Approximate values from a learned model for possibly hypothetical materials:

[ML-r2SCAN+rVV10 with HSE06 band edges] SnF₄(001) (I4/mmm) covered by ThIr₅(0001) (P6/mmm) (remark: this method failed a lab check): n-type SBH = 0.03 eV
[ML-r2SCAN] Na₂HgSnTe₄ (space group I4̄2m), (101)-oriented surface: E_vac − E_VBM = 4.88 eV
[an ML model of a dielectric-dependent hybrid+SOC] junction between β-Ga₂O₃ and β-Al₁.₅Ga₀.₅O₃ on a (001) β-Al₀.₇₅Ga₁.₂₅O₃ substrate (remark: this method failed a lab check): conduction band offset E_c(second layer) − E_c(first layer) = 1.36 eV
[ML-r2SCAN] amorphous Ni47Ti31Ba22 oxide (remark: a learned potential made the glass): static dielectric constant ε_0 = 15.2